Surrogate-model predictions

surrogate r2SCAN+rVV10 predicts that YZn(110) covered by BaAg<sub>2</sub>(112) has an ideal work of separation (W<sub>sep</sub>) of 1.6 J/m^2.